Q: What does ML-r2SCAN with HSE06 band edges give for the interface between YIr<sub>2</sub> and aluminum nitride (0001) (remark: this method failed a lab check)?
A: The Schottky barrier to the conduction band is 3.09 eV.